formula; symmetry; case; theory; remark; transition level ε(0/-) measured from the VBM [eV]
orthorhombic AgBaSe3Y; Cmcm; Cr atom occupying an Y lattice site (Cr_Y); ML-HSE; further charges may be stable; 0.65
CoPTe; P213; Sb on Te's site; ML-r2SCAN with HSE06 band edges; further charges may be stable; 0.00
monoclinic PtSe4Sn; C2/m; Sn-site vacancy (V_Sn); ML-r2SCAN+rVV10 with HSE06 band edges; further charges may be stable; 0.50
CdMoTeO6; P-421m; interstitial H; ML-r2SCAN+rVV10 with HSE06 band edges; further charges may be stable; 3.75
monoclinic Cd2HgS3; Cc; Li atom occupying a Hg lattice site (Li_Hg); ML-r2SCAN+rVV10 with HSE06 band edges; further charges may be stable; 0.04
tetragonal FPSrZn; P4/nmm; C atom occupying a P lattice site (C_P); ML-HSE; further charges may be stable; 0.58
tetragonal strontium orthostannate; I4/mmm; Al atom occupying a Sn lattice site (Al_Sn); ML-r2SCAN with HSE06 band edges; further charges may be stable; 1.32
orthorhombic BGaN2; Pmc21; native N interstitial (N_i); ML-HSE; further charges may be stable; 2.22
monoclinic As2S3Si3; P21/c; As antisite on the S site (As_S); ML-HSE; further charges may be stable; 1.45
monoclinic rubidium tungstate; C2/m; Nb atom occupying a W lattice site (Nb_W); ML-r2SCAN with HSE06 band edges; further charges may be stable; 2.41
orthorhombic zinc germanium nitride; Pna21; Al atom occupying a Ge lattice site (Al_Ge); ML-r2SCAN with HSE06 band edges; further charges may be stable; 0.40
cubic C3La4; I-43d; Zr atom occupying a La lattice site (Zr_La); ML-HSE; further charges may be stable; 0.92